Output of a DFT surrogate for known or invented materials:

crystal, space group, theory, n at 589 nm
Na2Mg(IO3)4, P-1, ML-r²SCAN shifted to the HSE06 gap, 1.96
orthorhombic H3OCdBr3, Pnma, ML-r²SCAN+rVV10 shifted to the HSE06 gap, 1.88
Si4H6O2N2, P21/c, ML-r²SCAN+rVV10 shifted to the HSE06 gap, 1.66
monoclinic Gd2S3, C2/m, ML-r²SCAN+rVV10 shifted to the HSE06 gap, 2.65
orthorhombic Rb2OSeCl4, Cmcm, ML-r²SCAN+rVV10 shifted to the HSE06 gap, 1.93
monoclinic K7AtBr5Cl, P21, ML-r²SCAN shifted to the HSE06 gap+SOC, 1.67
hexagonal AlMnSc3S7, P63, ML-r²SCAN shifted to the HSE06 gap, 2.81
orthorhombic Te11HgO24, Pmm2, ML-r²SCAN+U shifted to the HSE06 gap, 2.26
tetragonal CoFe3V6P2O24, P42nm, ML-r²SCAN+U shifted to the HSE06 gap, 2.55
orthorhombic Al2SrBr4, Cmmm, ML-r²SCAN shifted to the HSE06 gap+SOC, 2.11
monoclinic EuH2F4, Cc, ML-r²SCAN+rVV10 shifted to the HSE06 gap, 1.51
monoclinic C12H6Cl4, C2/c, ML-r²SCAN+rVV10 shifted to the HSE06 gap, 1.93
triclinic C18H14F2N2Ge, P-1, ML-r²SCAN+rVV10 shifted to the HSE06 gap, 2.11
orthorhombic C6H10Te, P212121, ML-r²SCAN+rVV10 shifted to the HSE06 gap, 1.94
triclinic Cu2In3NbP6O24, P1, ML-r²SCAN+U shifted to the HSE06 gap, 1.77
monoclinic HgPbBaO2Br2, Cm, ML-r²SCAN shifted to the HSE06 gap+SOC, 2.21
tetragonal Cs5P5S12, P-4, ML-r²SCAN+rVV10 shifted to the HSE06 gap, 2.16
triclinic H4GeO4, P-1, ML-r²SCAN shifted to the HSE06 gap, 1.57
monoclinic LuLaSe2S, P21/c, ML-r²SCAN+rVV10 shifted to the HSE06 gap, 2.90
orthorhombic AgSc6KO10, Cmc21, ML-r²SCAN shifted to the HSE06 gap, 2.00
monoclinic CrCsO3F, Cc, ML-r²SCAN shifted to the HSE06 gap, 1.85
monoclinic Mo2Ba4NaN7, P2/c, ML-r²SCAN shifted to the HSE06 gap, 2.51
Ba2CoGe2O7, P21, ML-r²SCAN+U shifted to the HSE06 gap, 1.79
monoclinic Nb2O5, C2, "an ML model of an independent-particle absorption spectrum (r²SCAN, shifted to HSE06's gap)", 2.38